Estimates for ideal, clean interfaces

- Ru₇B₃(101̄0) (P6₃mc) on top of RbSmO₂(101̄4) (R3̄m): ML-estimated r²SCAN+rVV10 (remark: this method failed a lab check: work of separation) work per unit area to separate the interface into two free surfaces 1.71 J/m^2
- NbP(001) (I4₁md) on top of GaP(110) (F4̄3m): ML-estimated r²SCAN+rVV10 (remark: this method failed a lab check: work of separation) work per unit area to separate the interface into two free surfaces 2.72 J/m^2
- Ta-terminated Ta₂B(001)/Hf(0001) interface: ML-estimated r²SCAN+rVV10 (remark: this method has passed no lab check, and failed one on pairs that react) reversible work per unit area to separate the interface into two free surfaces 4.14 J/m^2
- Cu₂ZnSnS₄(100) (I4̄) on top of NiSi₃P₄(100) (I4̄2m): ML-estimated r²SCAN+rVV10 work per unit area to separate the interface into two free surfaces 2.33 J/m^2